Surrogate-model predictions

cubic LaH2(111)/cubic YSe(100) was studied in surrogate r2SCAN+rVV10, where its work of separation equals 0.91 J/m².
rhombohedral BaTiF6(01-12)/tetragonal TeO2(100) was studied in surrogate r2SCAN+rVV10, where its work of separation equals 0.47 J/m².
P63/mmc Ru(10-11) on Pmmn Ag3Sn(021) was studied in surrogate r2SCAN+rVV10, where its work of separation equals 3.1 J/m².
Within surrogate r2SCAN+rVV10, fcc Cu(100)/orthorhombic Co2Si(101) is found to have a work of separation of 3.57 J/m².
NiAl(110) on HfGeO4(112) (scheelite structure) was studied in surrogate r2SCAN+rVV10 (remark: this method failed a lab check: a work of adhesion's change between two substrates), where its work of separation equals 1.66 J/m².
Within surrogate r2SCAN+rVV10, a Li(110) coating on Sn-terminated Ti2SnC(0001) (remark: this method has passed no lab check, and failed one on pairs that react) is found to have a work of separation of 2.28 J/m².
Pm-3m TiRu(110) on Pm-3m YMg(110) was studied in surrogate r2SCAN+rVV10, where its work of separation equals 3.05 J/m².
Within surrogate r2SCAN+rVV10, rhombohedral Sr2NI(10-14)/cubic KHgF3(110) is found to have a work of separation of 1.4 J/m².
rhombohedral B6P(10-11)/α-Ge3N4(10-10) was studied in surrogate r2SCAN+rVV10, where its work of separation equals 2.78 J/m².
tetragonal V8N(110)/tetragonal Cu2ZnSiTe4(001) was studied in surrogate r2SCAN+rVV10 (remark: this method failed a lab check: work of separation), where its work of separation equals 2.54 J/m².
rhombohedral InF3(10-14)/pyrochlore Gd2Sn2O7(110) was studied in surrogate r2SCAN+rVV10, where its work of separation equals 2.02 J/m².
P6/mmm ThNi2(0001) on P-3m1 Nd2O2Se(0001) was studied in surrogate r2SCAN+rVV10 (remark: this method failed a lab check: work of separation), where its work of separation equals 2 J/m².
orthorhombic SrCaGe(100)/orthorhombic PbBr2(100) was studied in surrogate r2SCAN+rVV10, where its work of separation equals 1.08 J/m².
Within surrogate r2SCAN+rVV10, orthorhombic PdSi(101)/rutile RuO2(100) is found to have a work of separation of 2.37 J/m².
F-43m AgI(110) on F-43m GaAs(110) was studied in surrogate r2SCAN+rVV10, where its work of separation equals 0.39 J/m².
Within surrogate r2SCAN+rVV10, La(111) on ReB2(11−20) (rhenium diboride structure) (remark: this method has passed no lab check, and failed one on pairs that react) is found to have a work of separation of 3.58 J/m².
cubic LaPd3(100)/cubic SrMg(100) was studied in surrogate r2SCAN+rVV10, where its work of separation equals 3.19 J/m².
tetragonal TaAs(001)/cubic Si(100) was studied in surrogate r2SCAN+rVV10 (remark: this method failed a lab check: work of separation), where its work of separation equals 3.57 J/m².
P-3m1 Sb2Te(0001) on Fm-3m Cs2PbCl6(110) was studied in surrogate r2SCAN+rVV10 (remark: this method failed a lab check: work of separation), where its work of separation equals 0.38 J/m².
Y(0001) on B-ended AlB2(0001) (aluminium diboride structure) was studied in surrogate r2SCAN+rVV10 (remark: this method has passed no lab check, and failed one on pairs that react), where its work of separation equals 4.3 J/m².
Within surrogate r2SCAN+rVV10, orthorhombic ZrSi(010)/orthorhombic Sc2S3(001) (remark: this method failed a lab check: work of separation) is found to have a work of separation of 0.89 J/m².
Within surrogate r2SCAN+rVV10, hexagonal TiSe(10-10)/orthorhombic V2C(110) is found to have a work of separation of 3.1 J/m².
cubic Cs2SnCl6(110)/half-Heusler ZrCoBi(110) was studied in surrogate r2SCAN+rVV10, where its work of separation equals 1.43 J/m².
cubic LuMg(111)/L12 VIr3(111) was studied in surrogate r2SCAN+rVV10, where its work of separation equals 3.82 J/m².